hexagonal Nb₃Te₄(10-10) on top of cubic TiC(100), fit 2 was studied in ML-r2SCAN+rVV10, where its shortest interatomic distance across the interface equals 2.1 Å.
Ba7Zn4Ga15Ag3 [Cmcm] was studied in ML-DFT (r2SCAN), where its first (lowest) plasmon energy equals 11 eV.
Within ML-r2SCAN+rVV10, CaPbMgWO6 [Pc] (at 300 K) is found to have a median mean free path of heat-carrying phonons of 22 nm.
Within ML-DFT (r2SCAN), monoclinic Al₂MnTeS₆ [#15] is found to have a C66 of 19 GPa.
Within ML-DFT (r2SCAN), YCu2Al2 [I4/mmm] is found to have a 633 nm reflectance of 60 %.
Li6Mg3Si3Se4S8 [Amm2] was studied in ML-DFT (r2SCAN), where its polaron mass for holes equals 2.6 mₑ.
a tetragonal ZnGeAs₂(101)/cubic Cs₂SnCl₆(110) heterostructure was studied in ML-r2SCAN+rVV10 with HSE06 band edges, where its conduction band lineup (film measured from the substrate) equals 0.4 eV.
monoclinic AlCo₂LaO₅ [#5] was studied in ML-hybrid DFT (HSE06), where its n_max − n_min equals 0.04.
Within ML-DFT (r2SCAN), orthorhombic TaVB₄ [#71] is found to have a cohesive energy including spin-orbit coupling of 6.9 eV/atom.
rhombohedral Sc₄Ti₃C₆ [#166] was studied in ML-DFT (r2SCAN), where its lattice vibrational free energy at 600 K equals -20 meV/atom.
RbTbTe2 [R-3m] was studied in ML-r2SCAN+rVV10 shifted to the HSE06 gap, where its direct optical absorption coefficient α at λ = 589 nm equals 0 per μm.
Within ML-DFT (r2SCAN), tetragonal Al₄GaNi [#141] is found to have a largest intraband plasma frequency of 6.0 eV.